# A fitted model's guesses for known or invented materials (not first-principles results)

a ScIn3/Ga2AsSb(001) Schottky junction was studied in ML-r2SCAN with HSE06 band edges (remark: this method failed a lab check), where its n-type barrier height equals -0.18 eV.
Within ML-r2SCAN with HSE06 band edges, a PdCu3/GaN(000-1) Schottky junction (remark: this method failed a lab check) is found to have an n-type barrier height of 1.99 eV.
Within ML-r2SCAN with HSE06 band edges, a Ta2B/ZnO(10-10) Schottky junction (remark: this method failed a lab check) is found to have an n-type barrier height of -0.15 eV.
Within ML-r2SCAN with HSE06 band edges, YRh on Si(001), with segregated In (remark: this method failed a lab check) is found to have an n-type barrier height of 0.33 eV.
Within ML-r2SCAN with HSE06 band edges, a Ni2B/AlP(110) Schottky junction (remark: this method failed a lab check) is found to have an n-type barrier height of 0.73 eV.
a Ti5Ge3/Si(001) Schottky junction was studied in ML-r2SCAN with HSE06 band edges (remark: this method failed a lab check), where its n-type barrier height equals 0.31 eV.
Within ML-r2SCAN with HSE06 band edges, CaSn3 on CdTe(001) (remark: this method failed a lab check) is found to have an n-type barrier height of -0.13 eV.
VSb2 on O-terminated diamond(001) was studied in ML-r2SCAN with HSE06 band edges (remark: this method failed a lab check), where its n-type barrier height equals 3.02 eV.
a Nb3In/diamond(111) Schottky junction was studied in ML-r2SCAN with HSE06 band edges (remark: this method failed a lab check), where its n-type barrier height equals 4.05 eV.
a WSi2/ZnO(0001) Schottky junction was studied in ML-r2SCAN with HSE06 band edges (remark: this method failed a lab check), where its n-type barrier height equals -0.57 eV.
a TiNi/InP(001) Schottky junction was studied in ML-r2SCAN with HSE06 band edges (remark: this method failed a lab check), where its n-type barrier height equals 0.26 eV.
Within ML-r2SCAN with HSE06 band edges, V3Rh on Si(111), with segregated Li (remark: this method failed a lab check) is found to have an n-type barrier height of 0.44 eV.
an Y2Au/GaSb(110) Schottky junction was studied in ML-r2SCAN with HSE06 band edges (remark: this method failed a lab check), where its n-type barrier height equals 0.21 eV.
InBi on AlGaAs2(001) was studied in ML-r2SCAN with HSE06 band edges (remark: this method failed a lab check), where its n-type barrier height equals 1.17 eV.
a SrSi/AlGaN2(000-1) Schottky junction was studied in ML-r2SCAN with HSE06 band edges (remark: this method failed a lab check), where its n-type barrier height equals 2.26 eV.
Within ML-r2SCAN with HSE06 band edges, a ZrPd3/Si(110) Schottky junction, with Bi segregated at the interface (remark: this method failed a lab check) is found to have an n-type barrier height of 0.45 eV.